At the ML-r²SCAN+rVV10 level, SnSe monolayer contacted by AuAl2 (111) shows a unrelaxed work of separation of 1.16 J/m². At the ML-r²SCAN+rVV10 level, monolayer arsenene on Ag(111) shows a unrelaxed work of separation of 0.83 J/m². According to ML-r²SCAN+rVV10, ZrSe2 monolayer contacted by Sb (01-12) has a unrelaxed work of separation of 0.36 J/m². At the ML-r²SCAN+rVV10 level, BiOCl monolayer contacted by Ru (10-11) shows a unrelaxed work of separation of 0.64 J/m². At the ML-r²SCAN+rVV10 level, monolayer WSe2 on 1T-TaSe2 shows a unrelaxed work of separation of 0.30 J/m². According to ML-r²SCAN+rVV10, monolayer α-In2Se3 (tetrahedral In down) on Mg(0001) has a unrelaxed work of separation of 1.00 J/m². At the ML-r²SCAN+rVV10 level, PdS2 monolayer contacted by Ga (010) shows a unrelaxed work of separation of 1.29 J/m². According to ML-r²SCAN+rVV10, ZrS2 monolayer contacted by PdTe2 has a unrelaxed work of separation of 0.26 J/m². At the ML-r²SCAN+rVV10 level, α-In2Se3 monolayer (octahedral In down) contacted by Ti2CCl2 shows a unrelaxed work of separation of 0.24 J/m². According to ML-r²SCAN+rVV10, ZrNCl monolayer contacted by AuAl2 (111) has a unrelaxed work of separation of 0.36 J/m². According to ML-r²SCAN+rVV10, α-In2Se3 monolayer (tetrahedral In down) contacted by Cu (110) has a unrelaxed work of separation of 0.92 J/m². According to ML-r²SCAN+rVV10, PtSe2 monolayer contacted by PdTe2 has a unrelaxed work of separation of 0.31 J/m². At the ML-r²SCAN+rVV10 level, GaS monolayer contacted by Ti (11-20) shows a unrelaxed work of separation of 6.54 J/m². According to ML-r²SCAN+rVV10, PtTe2 monolayer contacted by Rh (100) has a unrelaxed work of separation of 2.18 J/m². According to ML-r²SCAN+rVV10, PtSe2 monolayer contacted by Cd (10-10) has a unrelaxed work of separation of 0.50 J/m². According to ML-r²SCAN+rVV10, SnS2 monolayer contacted by Mo (111) has a unrelaxed work of separation of 7.90 J/m². According to ML-r²SCAN+rVV10, monolayer BiOBr on TiS2 has a unrelaxed work of separation of 0.23 J/m². At the ML-r²SCAN+rVV10 level, BiOCl monolayer contacted by TiS2 shows a unrelaxed work of separation of 0.22 J/m². According to ML-r²SCAN+rVV10, h-BN monolayer contacted by Ni (100) has a unrelaxed work of separation of 0.83 J/m². According to ML-r²SCAN+rVV10, MoSe2 monolayer contacted by RuO2 (110) has a unrelaxed work of separation of 0.42 J/m². According to ML-r²SCAN+rVV10, PdS2 monolayer contacted by AuAl2 (111) has a unrelaxed work of separation of 1.42 J/m². According to ML-r²SCAN+rVV10, monolayer ZrNCl on Ru(10-10) has a unrelaxed work of separation of 0.59 J/m². At the ML-r²SCAN+rVV10 level, PtS2 monolayer contacted by Cd (0001) shows a unrelaxed work of separation of 0.58 J/m². According to ML-r²SCAN+rVV10, monolayer MoSi2N4 on NbN(100) has a unrelaxed work of separation of 0.66 J/m².